# Approximate values from a learned model for materials that may not exist (not first-principles results)

| Formula | Space group | Theory | Bulk modulus B_0 [GPa] |
|---|---|---|---|
| PdCd15Hg8Se16S8 | P1 | ML-r2SCAN+rVV10 | 53 |